Surrogate-model predictions

ML-HSE06 predicts that Si(Hf)-Co(i) in monoclinic hafnia (space group P21/c) (remark: shallow levels aren't counted) has a transition level above valence band (0/-1) of 4.57 eV.
ML-predicted HSE06 gives Ag(C)-Cl(C) in 4H-silicon carbide a binding energy (positive if they attract) (Ag_C(-1) + Cl_C(+2) → Ag_C–Cl_C(+1)) of 2.52 eV.
surrogate HSE06 gives Sr(Al)-Zr(Al) in wurtzite aluminum nitride (space group P63mc) a binding energy (positive if they attract) (Sr_Al(-1) + Zr_Al(-1) → Sr_Al–Zr_Al(-2)) of -0.16 eV.
ML-HSE06 predicts that In(Zr)-Na(Zr) in monoclinic zirconium dioxide (space group P21/c) (remark: shallow levels aren't counted) has a transition level above valence band (-1/-2) of 1.11 eV.
ML-HSE06 predicts that Ta(Hf)-Ti(Zr) in ordered Hf0.5Zr0.5O2 (space group Pc) (modeled as an ordered alloy) (remark: shallow levels aren't counted) has a transition level above valence band (-1/-2) of 5.13 eV.
surrogate r2SCAN predicts that Nb migration by the interstitial mechanism in Al2O3 (space group R-3c) (corundum, charge +5) has a migration barrier of 4.76 eV.
estimated HSE06 gives Al(Ga)-Na(i) in wurtzite gallium(III) nitride (space group P63mc) a binding energy (positive if they attract) (between neutral defects) of 0 eV.